ML estimates for real and hypothetical materials (not first-principles results).

Zr2Fe (space group I4/mcm), (211) surface
functional: ML-r²SCAN
tensile surface stress averaged over directions: 1.0 N/m

BaCaMgAsP3 (space group C2/c, #15), (100) face
functional: ML-r²SCAN+rVV10
tensile surface stress averaged over directions: 0.5 N/m

FeWB4 (space group Pbam, #55), (010) face
functional: ML-r²SCAN
tensile surface stress averaged over directions: 2.3 N/m

CaBrCl (space group Pnma, #62), (121) face
functional: ML-r²SCAN+rVV10
tensile surface stress averaged over directions: 0.3 N/m